Q: What does ML-PBEsol give for SbBi12O20 in I23?
A: The predicted VBM–CBM gap is 0.00 eV.

Q: What does ML-HSE06 give for monoclinic AcMn2O8Cl in C2/m?
A: The predicted VBM–CBM gap is 2.90 eV.

Task: estimate the ML-r2SCAN result for LiCrF4 in P21/c.
Answer: predicted VBM–CBM gap 2.89 eV

Q: What does ML-r2SCAN+rVV10 with HSE06 band edges give for Pm-3n Nb3Au(111) on Fm-3m MgS(100) (remark: this method failed a lab check)?
A: The electron injection barrier is 0.83 eV.

Q: What does ML-r2SCAN give for amorphous SiO2/HfO2 with an oxide layer of 75% Zr and 25% Ba (remark: a learned potential made the glass; this method failed a lab check; the HfO2 is largely crystalline)?
A: The V_th shift is -0.530 V.

Task: estimate the ML-r2SCAN with HSE06 band edges result for substitutional Fe on the Zr site (Fe(Zr)) in cubic ZrOS in P213 (in the growth limit that most favours this defect) (remark: further charges may be stable).
Answer: E_form (E_F at midgap) 2.31 eV

Task: estimate the ML-r2SCAN result for a PdAs2 contact on InAlP2(110).
Answer: interfacial energy σ 0.85 J/m^2

Q: What does ML-r2SCAN give for a Ca3Hf gate electrode on amorphous HfO2 (remark: a learned potential made the glass; this method failed a lab check)?
A: The eWF is 3.25 eV.

Task: estimate the ML-r2SCAN result for amorphous Si96Al4 oxynitride with 31% N (remark: a learned potential made the glass).
Answer: per-atom formation energy -2.23 eV per atom

Q: What does ML-r2SCAN+rVV10 give for Sr(111) bonded to Zr-terminated SrZrO3(101) (remark: this method failed a lab check)?
A: The separation work is 1.23 J/m^2.

Task: estimate the ML-r2SCAN result for amorphous La81Al14Hf5 oxynitride with 50% N (remark: a learned potential made the glass).
Answer: static dielectric constant ε_0 27.4

Task: estimate the ML-HSE06 result for YSc3Ge2Sb6 in R3m.
Answer: predicted VBM–CBM gap 0.00 eV

Q: What does ML-r2SCAN give for trigonal Li4Ga4Mg(01-13) surface in P-3m1?
A: The E_vac − E_F is 3.61 eV.

Task: estimate the ML-r2SCAN result for trigonal CaTi4Se8(2-1-14) surface in P31m.
Answer: meta-GGA (r2SCAN) adsorption energy for *H 0.26 eV

Task: estimate the ML-r2SCAN result for melt-quenched amorphous Al0.63Mg0.14Si0.12Sr0.11O1.435 (remark: a learned potential made the glass).
Answer: predicted band gap E_g including band-tail states 4.07 eV

Q: What does ML-r2SCAN+rVV10 give for tetragonal CaGeF4 in P4/nmm?
A: The effective mass of holes is 2.62 m_e.